The numbers that follow are not calculations or measurements: all are machine-learned estimates of what the specified method would give. Some random noise has been added.

For substitutional Br on the O site with a vacancy on the Ti sublattice as its nearest neighbour in TiO2 (P42/mnm), ML-estimated HSE06 gives the association energy (energy released on pairing, with all species neutral) as about 5.2 eV.
The value we adopt for the ML-estimated HSE06 pairwise binding energy of the 1NN complex of a single Sr atom replacing Si with a vacant Ge site in SiGe, ordered as zinc blende (the real alloy is random) (remark: all defects neutral) is about 3.0 eV.
Question: For germanium containing In on a host lattice site and the La_Ge substitutional defect as nearest neighbours, what is the pair dissociation energy (energy needed to split the neutral pair into isolated neutral defects) in ML-estimated HSE06? Answer: 0.9 eV.
At the ML-estimated HSE06 level, the binding energy (separated minus paired, all defects neutral) for the 1NN complex of the Zr_Si substitutional defect with an interstitial W atom in SiGe is about 0.64 eV.
Modelling rhenium diboride-type ReB2(11-20) coated with Os(0001), with 1.1e15 O atoms per square centimetre at the boundary (remark: this method has passed no lab check, and failed one on pairs that react) with ML-estimated r2SCAN+rVV10, one finds that the separation energy per unit area (after relaxation, impurity kept on the side that minimizes the energy) is about 2.28 J/m².
Based on ML-estimated HSE06, the neutral binding energy (referenced to the two isolated neutral defects, positive if pairing is favoured) for interstitial Nb adjacent to the Cr-on-Be substitution in BeO is estimated at 3.33 eV.
Evaluating the segregation energy per atom (most stable interface position minus a position inside the semiconductor) for an interstitial Li atom at the Mg (hcp)/Si(001) interface (remark: an idealized interface) with ML-estimated r2SCAN gives about -0.3 eV.
For the Pt interstitial at the interface of LaSi2 (ThSi2 type) on SiGe(110) (remark: an idealized interface), ML-estimated r2SCAN gives the segregation energy (best interface site versus semiconductor bulk, negative values favour pile-up) as -3.0 eV.
Evaluating the neutral-pair binding energy for a single C interstitial adjacent to Si on the Ge sublattice in Ge (Fd-3m) with ML-estimated HSE06 gives about 0.2 eV.
The ML-estimated HSE06 data give the neutral-pair binding energy (positive when the pair is more stable than its separate neutral parts) for a complex of one Ti atom in an interstitial position and the Zr interstitial at nearest-neighbour separation in silicon as 1.46 eV.
We consider the 1NN complex of the Pd interstitial with substitutional H on the Ge site in SiGe, ordered as zinc blende (the real alloy is random), for which the ML-estimated HSE06 pair binding energy (neutral charge states, negative if unbound) is 3.3 eV.
For a system consisting of the first-neighbour pair formed by one Hf atom in place of a host Si atom and Pt at a site normally held by Si in Si (Fd-3m), the ML-estimated HSE06 binding energy (neutral pair relative to its separate neutral parts, positive if bound) is 1.2 eV.
The entry for a layer of Al(111) on a substrate of SnO2(110) (rutile structure) with 10.5 C atoms per square nanometre sandwiched between them (remark: not checked against measurements) records the ML-estimated r2SCAN relaxed separation energy per unit area as about 1.2 J/m².
Entry for vanadium at an interstitial site attached to a vacancy decorated with three N on adjacent substitutional sites in Si (remark: all defects neutral): ML-estimated HSE06 binding energy of the added interstitial = 1.48 eV.
